Properties predicted by machine learning for known or invented materials (not simulated directly)

Within ML-r2SCAN+rVV10, the neutral Vac_{N} defect in In2AlN3 (I-4m2) (N-rich) is found to have a defect formation energy of 1.28 eV. Within ML-r²SCAN, the neutral Vac_{O} defect in RbBiO3 (R-3) (O-rich) is found to have a defect formation energy of 1.44 eV. A neutral Pt vacancy in K3PtH5 (P4/mbm) (Pt-rich) was studied in ML-r2SCAN+rVV10, where its defect formation energy equals 2.54 eV. Within ML-r²SCAN, a neutral Ir vacancy in Sr17Ir9O34 (P-1) (Ir-rich) is found to have a defect formation energy of 0.43 eV. The neutral Vac_{Sn} defect in HfSn2O6 (P21/c) (Sn-rich) was studied in ML-r²SCAN, where its defect formation energy equals 11.47 eV. Within ML-r²SCAN, the neutral Vac_{Ga} defect in Ca3Ag3Ga8 (Immm) (Ga-rich) is found to have a defect formation energy of 1.15 eV. Within ML-r²SCAN, the neutral Vac_{Ta} defect in Hf3Ta3C (Fd-3m) (Ta-rich) is found to have a defect formation energy of 2.64 eV. Within ML-r2SCAN+rVV10, a neutral Ag vacancy in Ag2Bi6B2SeS9O3 (I222) (Ag-rich) is found to have a defect formation energy of 0.73 eV.